Machine-learning estimates, not calculations

surrogate r2SCAN+rVV10 gives P63mc Ru7B3(0001) on P-3m1 ZrSe2(0001) (remark: this method failed a lab check: work of separation) a work of separation of 1.9 J/m².
surrogate r2SCAN+rVV10 gives a dirhodium phosphide (111)/zirconium silicate (100) stack (remark: this method failed a lab check: work of separation) a work of separation of 0.8 J/m².
surrogate r2SCAN+rVV10 predicts that an orthorhombic bismuth vanadate (010)/aluminum nitride (10-10) stack has a work of separation of 2 J/m².
surrogate r2SCAN+rVV10 gives a rhodium(001)/Si-terminated ruthenium monosilicide (111) (caesium chloride type) stack (remark: this method has passed no lab check, and failed one on pairs that react) a work of separation of 4.9 J/m².
surrogate r2SCAN+rVV10 gives Fm-3m YP(100) on P63/mmc Ru(10-11) a work of separation of 2.8 J/m².
surrogate r2SCAN+rVV10 gives a magnesium(10-11)/SiGe(110) stack (remark: this method failed a lab check: work of separation) a work of separation of 1.8 J/m².
surrogate r2SCAN+rVV10 gives a molybdenum mononitride (11-20)/monoclinic molybdenum dioxide (10-1) stack a work of separation of 3 J/m².
surrogate r2SCAN+rVV10 gives a terbium vanadate (110)/actinium oxybromide (001) stack a work of separation of 0.5 J/m².